Surrogate-model predictions

estimated r2SCAN run on cuprite Cu2O, +2 state of the Si interstitial finished: energy barrier for diffusion (excluding formation) = 0.7 eV
estimated r2SCAN run on crystalline InGaZnO4, with Ga and Zn ordered in rows, Ba_int with charge +2 finished: hopping barrier for long-range diffusion = 1.37 eV
estimated r2SCAN run on SiGe [F-43m], Mg migration by the interstitial mechanism, ordered zinc-blende, charge 0 finished: diffusion barrier = 1.4 eV
ML-r2SCAN run on Ta [Im-3m], K_Ta–V_Ta complex, bcc finished: migration enthalpy = 1.38 eV
ML-estimated r2SCAN run on YF3 [Pnma], La migration by the interstitial mechanism, orthorhombic, charge +3 finished: rate-limiting migration barrier = 2.05 eV
ML-r2SCAN run on Ir [Fm-3m], substitutional S on the Ir sublattice diffusing with a Ir vacancy, fcc finished: migration barrier = 1.65 eV
estimated r2SCAN run on C54 TiSi2, Ba_Ti bound to a nearest-neighbour Ti vacancy finished: migration energy = 3.93 eV
surrogate r2SCAN run on zircon, ZrSiO4, interstitial Ag atoms carrying total charge 0 finished: hopping barrier for long-range diffusion = 0.07 eV
estimated HSE06 run on LaAlO3 [R-3c], H migration by the interstitial mechanism, rhombohedral, charge -1 finished: migration energy = 1.08 eV
surrogate r2SCAN run on BAs, C in interstitial configuration, q = -1, zinc-blende finished: energy barrier for diffusion (excluding formation) = 1.19 eV
estimated HSE06 run on GaSb [F-43m], migration of interstitial C, zinc-blende, charge -2 finished: migration enthalpy = 1.01 eV
estimated HSE06 run on GaAs [F-43m], migration of interstitial hafnium, zinc-blende, charge +1 finished: activation energy for migration = 2.08 eV